Within ML-r²SCAN and r²SCAN+rVV10, CuLiSe2 [P21/c, No. 14] is found to have a high-frequency dielectric constant ε∞ of 11.7.

O6PuSr3 [R-3, No. 148] was studied in ML-DFT (r2SCAN), where its optical dielectric constant calculated with r2SCAN equals 3.83.

Li2La4O7 [P-3] was studied in ML-DFT-PBEsol, where its high-frequency dielectric constant ε∞ equals 4.66.

O2PdRb2 [Immm, No. 71] was studied in ML-hybrid DFT (HSE06), where its high-frequency dielectric constant ε∞ equals 3.81.

Al2O4Ra [R-3m, No. 166] was studied in ML-r²SCANh, where its high-frequency dielectric constant ε∞ equals 2.85.

Within ML-DFT (r2SCAN), RaZn2As2S6 [P-1] is found to have a high-frequency dielectric constant ε∞ of 5.50.

Within ML-hybrid DFT (HSE06), Co2O24P6Ti3V [P1, No. 1] is found to have a high-frequency dielectric constant ε∞ of 3.45.

Ga4InMg2O12P [R-3m, No. 166] was studied in ML-DFT (r2SCAN), where its optical dielectric constant calculated with r2SCAN equals 3.58.